Estimates, from a fitted model

The ML-estimated bandgap of Ni0.99Al0.01S is 1.00 electron-volts.